Machine-learning estimates, not calculations

## C (Fd-3m), Be on C's site next to Be on C's site
ML-HSE06 results
pair binding energy (Be(C)^{-} + Be(C)^{-} ⇌ (Be(C)-Be(C))^{2-}, isolated defects minus complex): 1.24 eV